Machine-learning estimates, not calculations

We ran estimated HSE06 on a complex of Ca in place of one B atom and W on the B site in c-BN and found that its binding energy of the complex formed via Ca_B(-1) + W_B(0) → Ca_B–W_B(-1) is 0.59 eV.

We ran estimated HSE06 on Li on Mo's site next to Ta on Mo's site in molybdenite (MoS2) (P63/mmc) and found that its binding energy for E_F pinned at the conduction band's bottom is -1.19 eV.

When Sr_In–V_In pair with charge -4 in InP (F-43m) (zinc-blende) is calculated with ML-predicted HSE06, the energy barrier for diffusion (excluding formation) is 2.05 eV.

When the F-on-As substitution adjacent to B occupying one Ga site in ZB GaAs is calculated with ML-estimated HSE06 (remark: shallow levels aren't counted), the ε(+2/0) referenced to the valence band edge is 0.69 eV.

We ran estimated HSE06 on migration of interstitial Cd in GeO2 (P3121) (α-quartz, charge 0) and found that its kinetic barrier to long-range diffusion is 0.35 eV.

When As on interstitial sites [-1] in TiO2 (anatase) is calculated with ML-predicted r2SCAN, the energy barrier for diffusion (excluding formation) is 1.09 eV.

When Li in place of one Ga atom paired with Mo at a Ga site in wurtzite GaN is calculated with ML-HSE06 (remark: shallow levels aren't counted), the 0/-1 thermodynamic level (from VBM) is 2.44 eV.

When the first-neighbour pair formed by the Mg-on-Zr substitution and an extra Cr atom between lattice sites in zircon, ZrSiO4 is calculated with estimated HSE06 (remark: shallow levels aren't counted), the transition level for +2/+1 relative to the VBM is 0.23 eV.

When Fe occupying one C site paired with O occupying one C site at nearest-neighbour distance in 4H-SiC is calculated with surrogate HSE06, the energy gain upon Fe_C(-1) + O_C(0) → Fe_C–O_C(-1) is 1.42 eV.

When migration of interstitial phosphorus in Ge (Fd-3m) (diamond-cubic, charge 0) is calculated with ML-estimated r2SCAN, the hopping barrier for long-range diffusion is 0.36 eV.

When the first-neighbour pair formed by the Na_i defect and substitutional Re on the Hf site in Hf0.5Zr0.5O2 in hafnia's polar orthorhombic form, with Hf and Zr in alternate (001) planes is calculated with surrogate HSE06 (remark: shallow levels aren't counted), the energy of the +4/+3 transition below the conduction band bottom is 3.27 eV.

We ran ML-estimated HSE06 on a single P atom replacing O as a nearest neighbour of an extra N atom between lattice sites in cubic Sc2O3 and found that its neutral-state association energy is 2.48 eV.

When the H_i defect and the Li-on-Ga substitution on neighbouring sites in zinc-blende GaP (F-43m) is calculated with ML-predicted HSE06, the binding energy (positive if they attract) (Li_Ga(-1) + H_i(+1) → Li_Ga–H_i(0)) is 1.34 eV.

We ran ML-HSE06 on a nearest-neighbor pair of interstitial H and substitutional S on the O sublattice in monoclinic ZrO2 and found that its binding energy (positive if they attract) (S_O(0) + H_i(-1) → S_O–H_i(-1)) is 0.28 eV.

We ran ML-predicted HSE06 on N on Ge's site next to vanadium (V, which isn't a vacancy) on Si's site in zinc-blende SiGe (F-43m) (an ordered alloy) (remark: shallow levels aren't counted) and found that its transition level above valence band (0/-1) is 0.77 eV.

When the +1 state of Bi(i) in wurtzite AlN is calculated with estimated r2SCAN, the migration energy is 1.2 eV.

We ran ML-HSE06 on a complex of a P_O substitution and an extra, interstitial Cu atom in θ-Al2O3 (remark: shallow levels aren't counted) and found that its +2/+1 charge-state transition energy above the VBM is 1.91 eV.

We ran ML-HSE06 on the Al_Hf-Mo_Hf complex in polar orthorhombic HfO2 (remark: shallow levels aren't counted) and found that its position of the -2/-3 level above the VBM is 5.29 eV.

When a V_Zn vacancy next to interstitial iron in B4 ZnO is calculated with ML-HSE06 (remark: shallow levels aren't counted), the charge transition level (+2/+1) below the conduction band minimum is 2.29 eV.

When Ga on F's site next to Ge on Ca's site in CaF2 (Fm-3m) is calculated with surrogate HSE06, the stabilization energy of the pair in Ga_F(-1) + Ge_Ca(-2) → Ga_F–Ge_Ca(-3) is 1.3 eV.

We ran ML-predicted HSE06 on Mg on Si's site next to interstitial Cu in alpha-quartz SiO2 (remark: shallow levels aren't counted) and found that its transition level below conduction band (-1/-3) is 0.29 eV.

We ran surrogate r2SCAN on migration of interstitial C in BeO (P63mc) (wurtzite, charge +4) and found that its migration barrier is 2.74 eV.

When Pd_int carrying total charge +2 in LaAlO3 (R-3c) (rhombohedral) is calculated with surrogate HSE06, the migration enthalpy is 2.33 eV.

When a nearest-neighbor pair of an O interstitial and Ti substituting for Y in bixbyite Y2O3 is calculated with ML-HSE06 (remark: shallow levels aren't counted), the ε(-1/-2) measured down from the conduction band edge is 1.31 eV.